Estimates, from a fitted model

compound | ML-estimated unit-cell parameter a [ångströms]
I4/mmm CaPt2Si2 = 4.18
Pm-3n Nb3Ir0.95O0.05 = 5.20
P42/mnm TaNb0.97Er0.03Cr2O8 = 4.57
I4/mmm PrSi2In2 = 4.39
I-42m ZnIn2Se1.99Te2.01 = 5.83
I4/mmm NdAl2Ni2 = 4.32
I4/m Ca3Fe2WO9 = 6.01
Pm-3n Ba8Cu7.6Si4.4Ge33.34Sn0.57 = 10.5
F-43m Tm4NiGe = 10.2
Fm-3m Rb2PtBr6 = 10.8
R-3c La0.36Sr0.64FeO3 = 4.45
P4/nmm ErBi0.27Sb0.73Se = 4.16
R-3m Cs2Pb0.99Sr0.01Se2O6 = 6.15
Pn-3m GdBi3Fe2O8 = 7.7
R-3m ErTlO2 = 3.53
I-42m Cs2CaSiO4 = 7.8
Pm-3m MnRh3O = 3.81
R-3c Na5Sb0.08I0.92O6 = 7.7
Pm-3m V3InN = 3.89
P-62m Lu3Al2Fe3Si = 7.1
Pm-3n Ti2.988Sn0.9661As0.0299Fe0.02 = 5.64
P6/mmm Ir2LaSn9 = 9.1
P63/mcm Ba5Bi3 = 9.8
Fd-3m Pr2Sn2Se7 = 10.6
Fm-3m Cs2OMn(CN)6 = 10.7
Fd-3m BaGa = 6.8
R3m Cd8Sb5 = 7.1
R-3m LiFeSe2 = 4.76
I4/mmm Cs2HgPdBr6 = 8.6
F-43m Lu0.95Gd0.05PdBi = 6.8
Pm-3m LiZn0.0417Si0.1667Pd0.125C0.3333 = 6.14
R-3m Re0.02Mo0.98B2 = 2.94